Estimates, from a fitted model

# ML-estimated ΔH_f [eV atom⁻¹]; ML-estimated heat conductivity [W/(m K)]
Mo4Na2O13 is -2.02, 2.66
CoNbO3 is -2.29, 3.26
Mg2Ti is -0.01, 23.8
Li1.22In0.78 is -0.26, 53
TlNaTe2 is -0.52, 0.70
W2CdSeO10 is -1.67, 1.69
NaScH2CO5 is -2.14, 2.23
Br3Sc (R-3) is -1.99, 1.67